These calculated values have been blurred a little, so none is exact.

Within approximate HSE06, the Ec − ε(4+/3+) for a defect pair of a N interstitial and a H interstitial in monoclinic hafnium oxide (P2_1/c) (remark: H_i–N_i can rearrange into a lower defect) comes to 5.5 eV.
Turning to a defect pair of a substitutional Pt dopant and a substitutional B dopant in silicon, the approximate HSE06 pairing energy (neutral pair from neutral constituents, positive means attraction) amounts to 0.9 eV.
The approximate HSE06 functional places the pairing energy ((C_{P}-V_{In})[3−] from C_{P}[1−] + V_{In}[2−], positive means attraction) for a defect pair of an In-site vacancy and substitutional C on the P site in indium phosphide (remark: C_P–v_In can rearrange into a lower defect; v_In can rearrange into a lower defect) at about -0.4 eV.
For the partitioning energy (bulk In0.5Al0.5As minus bulk InP) for Bi substituting for As or P at the In0.5Al0.5As/InP(001) interface (1.43×10¹⁴ per cm²), the approximate r²SCAN value is 0.10 eV.
Turning to a Σ3 twist (110) grain boundary in Cu with its roomy atom taken out, the approximate r²SCAN mean segregation energy ΔE_seg per point defect amounts to about 0.08 eV.
Here the lowest energy found at a separation of 3.53 Å relative to the nearest-neighbor pair (charge state -1) for Hf on Si's site next to N on O's site in alpha-quartz SiO2 (P3221) is given by approximate r²SCAN as -0.8 eV.
With exchange and correlation described by approximate r²SCAN, the band offset shift (Si0.5Ge0.5 − Si) for C substituting for Ge or Si at the Si0.5Ge0.5/Si(111) heterointerface (0.65×10¹⁴ per cm²) (remark: the alloy is an ordered stand-in) is -0.01 eV.
At the approximate HSE06 + spin-orbit coupling level, the ΔEv (Cd0.4375Mg0.5625S0.25Se0.75 relative to In0.5625Al0.4375As) for the junction between Cd0.4375Mg0.5625S0.25Se0.75 and InAlAs (In content 56.25%) (substrate: InP(110)) is -1.4 eV.
We report the approximate r²SCAN migration energy (Em) parallel to [0 1 0] for Hf hopping between interstitial positions in θ-alumina (+2 charge state) (remark: r2SCAN's barrier changed by +0.30 eV from the smaller supercell to the larger, so it may not be converged in the cell's size) as about 2.43 eV.
